| Formula | Symmetry | Functional | Conduction-band density-of-states effective mass [m_e] |
|---|---|---|---|
| Re₃KO₆F₁₀ | No. 2 | ML-r2SCAN | 18.0 |
| K4ScCe3Te8 | R-3m | ML-r2SCAN+rVV10 | 4.6 |
| C₃H₈ClNO₄ | No. 14 | ML-r2SCAN+rVV10 | 2.23 |
| CsAgYBr5 | Pnnm | ML-r2SCAN+rVV10 | 0.85 |
| C₁₀H₁₈Cu₂N₄O₁₀ | No. 2 | ML-r2SCAN+rVV10 | 13.8 |
| CaMgZrO4 | Imma | ML-r2SCAN | 1.01 |
| LiKCsP | No. 11 | ML-r2SCAN+rVV10 | 0.267 |
| GaZn₂PN₄ | No. 82 | ML-r2SCAN | 0.30 |
| PbAgSF | No. 129 | ML-r2SCAN | 0.69 |
| EuGdGe2O7 | C2 | ML-r2SCAN | 11.4 |
| MoTi₃Bi₆O₁₈ | No. 1 | ML-r2SCAN | 3.4 |
| Fr2LiAlH6 | Fm-3m | ML-r2SCAN | 0.42 |
| Cu₂ZnSrO₄ | No. 38 | ML-r2SCAN | 6.5 |
| CuSiPSe₃ | No. 11 | ML-r2SCAN | 1.01 |
| SrLiS₂O₈ | No. 2 | ML-r2SCAN | 9.2 |
| elpasolite GdNaCs₂Br₆ | - | ML-r2SCAN+rVV10 | 29 |